Machine-learning estimates, not calculations

Compound; Space group; System; Method; Result
m-HfO2; -; Nb-W pair (Nb_Hf–W_Hf); estimated HSE06; complex binding energy for Nb_Hf• + W_Hf•• → (Nb_Hf–W_Hf)••• (isolated defects minus complex) -0.23 eV
4H-SiC; No. 186; F-S pair (F_C–S_Si); ML-predicted HSE06; complex binding energy for F_C× + S_Si× → (F_C–S_Si)× (isolated defects minus complex) 2.89 eV